orthorhombic Br5K2LiSr [Cmc21, #36] was studied in ML-HSE, where its estimated energy gap equals 5.50 eV.

Within ML-r2SCAN+rVV10 with HSE06 band edges, N incorporated on the Se sublattice (N_Se) in hexagonal MoS2Se2W [P-6m2, #187] (remark: further charges may be stable) is found to have an acceptor level (−/0) above Ev of 0.39 eV.